At the ML-HSE06 level, amorphous Al43La42Sb15 oxide (remark: a learned potential made the glass) shows an estimated bandgap with tail states of 4.9 eV.